Machine-learning estimates for materials that may not exist.

formula	symmetry	system	method	remark	result
rhombohedral CoCs₃O₂	#166	(10-14) slab, from the bulk band edges	ML-HSE06	-	ionization potential (IP) 2.42 eV
glassy Zr-Pb-O (cation ratio Zr:Pb = 68:32)	-	-	ML-r2SCAN+rVV10	a learned potential made the glass	formation energy relative to the pure elements -3.06 eV/atom
glassy Si-Ca-Sr-O (cation ratio Si:Ca:Sr = 45:37:18)	-	-	ML-r2SCAN+rVV10	a learned potential made the glass	mass density 3.15 g/cm3
Al0.25Ga0.75As0.5P0.5/In0.5Ga0.5As0.75P0.25 on In0.25Al0.75Sb(001)	-	-	ML-HSE06+SOC	this method failed a lab check	VBO (first layer relative to the second layer) 0.01 eV
V12InAl3	Pmmm	(103) surface	ML-r2SCAN	-	WF 4.06 eV
ZrAl₃ on top of AlGaN₂(000-1)	-	-	ML-r2SCAN	-	interfacial energy σ 0.46 J/m2
orthorhombic FeMnNiO₄	#74	(0 0 1) slab	ML-r2SCAN	-	WF 5.06 eV
triclinic C₁₂H₁₁Br₂HgNOS	#2	-	ML-HSE06	-	estimated bandgap energy 3.36 eV
largely disordered ZnZr/a-ZrO₂ stack	-	-	ML-r2SCAN	a learned potential made the glass; this method failed a lab check	EWF 3.65 eV
glassy In-Sn-W-O (cation ratio In:Sn:W = 43:40:17)	-	-	ML-r2SCAN	a learned potential made the glass	static dielectric constant ε0 15.6
LiF(001)–NiAl(110) interface	-	-	ML-r2SCAN+rVV10	this method failed a lab check	interfacial work of separation 0.31 J/m2
glassy Si₃₆.₆Sr₄.₁O₂₃.₁N₃₆.₂	-	-	ML-r2SCAN	a learned potential made the glass	static dielectric constant ε0 7.9
Fm-3m NdN(100) on F-43m SiGe(110)	-	-	ML-r2SCAN+rVV10 with HSE06 band edges	4f levels left out	VBO (film relative to the substrate) -0.59 eV
hexagonal W₃Zn₂O₈	#186	-	ML-HSE06	-	estimated bandgap energy 2.98 eV
rutile-type GeO₂(100)–Cd(0001) interface	-	-	ML-r2SCAN+rVV10 with HSE06 band edges	-	electron Schottky barrier -0.32 eV
In₀.₅Ga₀.₅As₀.₀₆₂₅Sb₀.₉₃₇₅/In₀.₃₇₅Ga₀.₆₂₅Sb heterojunction, pseudomorphic on In₀.₃₇₅Ga₀.₆₂₅Sb(110)	-	-	ML-HSE06+SOC	this method failed a lab check	CBO (second layer relative to the first layer) 0.05 eV
Au3In on AlN(0001)	-	-	ML-r2SCAN	-	interfacial energy σ 1.57 J/m2
triclinic BiCu₂Na₄AsS₈	#1	-	ML-r2SCAN	-	r2SCAN-calculated ε_inf 5.96
orthorhombic In₂Cu₂Sr	#62	-	ML-r2SCAN	-	plasma frequency 4.17 eV
tetragonal Ga₅Al₂Sr₂	#123	-	ML-r2SCAN	-	estimated bandgap energy 0.00 eV
crystalline Nb₃Ti/a-HfO₂ stack, interfacial oxygen 4.5 nm⁻²	-	-	ML-r2SCAN	a learned potential made the glass; this method failed a lab check	EWF 3.81 eV
tetragonal Y₄Ce₄Sb₂P₂Se₃	#87	-	ML-r2SCAN	-	shear modulus μ 42.3 GPa
rhombohedral RhTbSr₃O₆	#167	-	ML-r2SCAN	-	electron effective mass m* 5.4 mₑ
tetragonal MoBa₃OSe₄	#123	-	ML-r2SCAN	without LO-TO splitting	highest-frequency Γ mode without LO–TO splitting 493 cm^-1